Neural-network predictions for known or invented materials (not simulated directly)

Eu₅Si₉Ge₆Ir₅ [P3m1, No. 156] by ML-r²SCAN => shear modulus 56 GPa